Estimates, from a fitted model

# ML-estimated energy gap [electron-volts]; ML-estimated thermal conductivity [W/(cm K)]
La4Ti(SeO)4, 0.51 0.0152
KTa3S1.94W0.06O12, 3.89 0.0250
SnS1.91Se0.09, 2.08 0.0330
I3O13RbV2, 2.25 0.0110
TaNa0.08Ag0.92Se2O7, 3.57 0.0150
Zn0.52Cd0.48Se, 2.10 0.0355
Ca10Zr16(La2O17)3, 5.31 0.0208
Mo10Mg3V2Cu3O32, 1.03 0.0335
monoclinic (PH4)2Cr2O7 (C2/c, No. 15), 3.12 0.0308
Cs2AgBiBr5.9I0.1, 2.16 0.00337
Cs4Ba0.2GeP3.8Se12, 2.07 0.0052
TaNi0.09C0.91O4, 3.74 0.0372
Cs2SnI4.75Br1.25, 1.43 0.00385
Ni2ZnN2, 1.16 0.107
Ti2ZnFe2O7, 1.63 0.0242
trigonal MnTlMo2O8 (P-3m1, No. 164), 2.44 0.0154
hexagonal Ca4Be3H14 (P-62m, No. 189), 4.22 0.059
Sr7Ru5.9Ta0.1O21, 0.49 0.0232
Li1.84Na0.16In2GeS6, 3.42 0.0213
Rb3Lu2Se2ClO5, 4.04 0.0107
orthorhombic Sc2S1.73O1.27 (Pnma, No. 62), 2.88 0.056
B3GeK0.02Li0.98O7, 6.16 0.0470
monoclinic Ag2Hg3Se4 (C2/c, No. 15), 1.14 0.00394
NaSbSe0.04S1.96, 1.67 0.0104